# ML estimates for materials that may not exist (not first-principles results)

We ran ML-r2SCAN with HSE06 band edges on H at an interstitial site in Sr2V2O7 in C2/m, #12 (remark: further charges may be stable) and found that its E(0/−) - E_VBM is 4.54 eV.

When an Y2Ir2B2C(20-1) slab in C2/m, #12 is calculated with ML-r2SCAN, the surface energy σ is 1.82 J/m^2.

We ran an ML model of a learned potential on amorphous Se0.36S0.28Ga0.15Ge0.11Si0.1 and found that its density ρ is 3.48 g cm⁻³.

When the cubic KCl(110)/cubic RbI(100) heterointerface is calculated with ML-r2SCAN+rVV10 with HSE06 band edges, the valence band offset E_v(KCl) − E_v(RbI) is -1.44 eV.

When Mg-site Al in MgInAsS in R3m, #160 (at the allowed chemical potentials that minimize its formation energy) is calculated with ML-r2SCAN+rVV10 with HSE06 band edges (remark: further charges may be stable), the defect formation energy E^f for a mid-gap Fermi level is 0.13 eV.

When LiCoO2 in I4/mmm, #139 is calculated with ML-r2SCAN+U (remark: without LO-TO splitting), the ω_max(Γ) is 604 cm^-1.

We ran ML-r2SCAN+U on CsBi(SeO4)2 in R-3 (at 300 K) and found that its lattice contribution to thermal conductivity in the isotopically pure limit is 0.79 W/m-K.

We ran ML-G₀W₀@HSE06 with spin-orbit coupling on BaAgScTe3 in Pbcm, #57 and found that its estimated electronic band gap is 1.32 eV.

We ran ML-HSE06 on Sr4NS2Cl in I4/mmm, #139 and found that its estimated electronic band gap is 2.21 eV.

When Ba2Y13Mg2Zn2In in C2/m, #12 is calculated with ML-r2SCAN, the estimated electronic band gap is 0.00 eV.

When Nd3AlTe6 in Cmc2_1, #36 is calculated with ML-HSEsol (remark: 4f levels left out), the estimated electronic band gap is 1.54 eV.

We ran ML-r2SCAN on the (010) surface of RbCaAsO4 in Cmcm (from the bulk band edges) and found that its E_vac − E_VBM is 5.26 eV.

We ran ML-r2SCAN on a HfTc4C5(20-23) slab in P6_3/mmc, #194 and found that its surface energy σ is 3.13 J/m^2.

When LiZn2Al5Te10 in P2_1/c, #14 is calculated with ML-r2SCAN+rVV10, the shear modulus G is 16.6 GPa.

When SrLaScHfO6 in R3, #146 is calculated with ML-HSE06, the estimated electronic band gap is 5.97 eV.

We ran ML-r2SCAN on LaPdCrO6 in P-31c, #163 and found that its electron effective mass m* is 5.1 m₀.